Estimates for ideal, clean interfaces

At the estimated r²SCAN+rVV10 level, P63/mmc NiAs(10-10) on R-3m Bi2Te2S(0001) (remark: this method failed a lab check: work of separation) shows a work of separation of 0.33 J/m².

According to estimated r²SCAN+rVV10, HfC(100) grown on ZnSnSb2(100) (remark: this method failed a lab check: work of separation) has a work of separation of 0.94 J/m².

At the estimated r²SCAN+rVV10 level, Pt3Si(11-1) grown on Au(100) shows a work of separation of 2.85 J/m².

At the estimated r²SCAN+rVV10 level, Cu(111) grown on BaZnO2(10-10) (remark: this method failed a lab check: work of separation) shows a work of separation of 1.34 J/m².